1. amorphous Hf92Al8 oxynitride with 11% N: ML-r²SCAN+rVV10 (remark: a learned potential made the glass) density 9.31 g/cm³
2. monoclinic CoGe (001)/hexagonal Mg (0001): ML-r²SCAN+rVV10 (remark: this method failed a lab check) work of separation 2.59 J/m²
3. GeK2O6W (P213), (100) facet: ML-r²SCAN ionization energy 5.72 eV
4. glassy SnSiInOx (Sn:Si:In = 71:25:4): ML-r²SCAN+rVV10 (remark: a learned potential made the glass) formation energy -2.00 eV/atom
5. OTa2 (C2/m), neutral tantalum vacancy, at the Ta-rich extreme: ML-r²SCAN formation energy 1.62 eV
6. orthorhombic FeSe2 (101)/cubic KF (100) heterojunction: ML-r²SCAN+rVV10 with HSE06 band edges valence offset (film less substrate) 2.48 eV
7. CFO3Tm (P21/c), temperature: 300 K: ML-r²SCAN isotopically pure lattice thermal conductivity 3.6 W/(m K)
8. Bi (0001) deposited on NaF (110): ML-r²SCAN+rVV10 with HSE06 band edges electron barrier 4.17 eV
9. Ca2O6PdTa (P21/c): ML-r²SCAN+U mean electron effective mass 1.09 m_e
10. Ru (0001) deposited on CaMoO4 (112): ML-r²SCAN+rVV10 (remark: this method failed a lab check) work of separation 1.07 J/m²
11. B6Ba2FNa3O12 (P63/m): ML-r²SCAN (remark: without LO-TO splitting) highest zone-center phonon frequency 1498 cm-1
12. MnRhS7Y3 (P21/c): ML-r²SCAN and HSE06 electronic permittivity 8.1
13. tetragonal ZrSiS (001)/cubic AlP (100): ML-r²SCAN+rVV10 (remark: this method failed a lab check) work of separation 0.66 J/m²
14. bilayer SnBr2: ML-r²SCAN+rVV10 (remark: this method failed a lab check) work of separation 0.208 J/m²
15. bilayer Bi2S3: ML-r²SCAN+rVV10 (remark: this method failed a lab check) work of separation 0.271 J/m²
16. antifluorite sodium telluride, (331) facet, from the bulk band edges: ML-r²SCAN+rVV10 ionization energy 4.82 eV